All values below are estimates from a machine-learned model of what the named method would give, not calculations or measurements. Some random noise has been added.

System: the Cl-on-C substitution and the Y_Si substitutional defect on neighbouring sites in 4H-SiC (remark: all defects neutral); functional: ML-HSE06; defect-pair binding energy: 3.54 eV.
Within the ML-HSE06 approximation, the pair dissociation energy (energy needed to split the neutral pair into isolated neutral defects) for Cl at an interstitial site and an extra Cu atom between lattice sites on neighbouring sites in anatase TiO2 takes the value about 2.89 eV.
Turning to Ca occupying one Sn site and the F interstitial side by side in rutile SnO2, the ML-HSE06 neutral binding energy (referenced to the two isolated neutral defects, positive if pairing is favoured) amounts to 1.1 eV.
The ML-HSE06 data give the complex binding energy (sum of the two neutral formation energies minus that of the neutral pair) for the nearest-neighbour configuration of the As_O substitutional defect and one F atom in an interstitial position in Hf0.5Zr0.5O2 in hafnia's polar orthorhombic form, with Hf and Zr in alternate (001) planes as 0.93 eV.
Our ML-HSE06 estimate of the neutral complex binding energy for cubic BN containing W occupying one B site and Se occupying one N site as nearest neighbours is -0.2 eV.
Property: pair binding energy (neutral charge states, negative if unbound); system: one Zn atom in an interstitial position paired with Li on the Si sublattice at nearest-neighbour distance in 4H-SiC; ML-HSE06 value: about 7.0 eV.
The binding energy (drop in energy from two distant neutral defects to one neutral pair) for an extra S atom between lattice sites and substitutional Pd on the Al site in adjacent positions in the LaAlO3 lattice, according to ML-HSE06, is 1.6 eV.
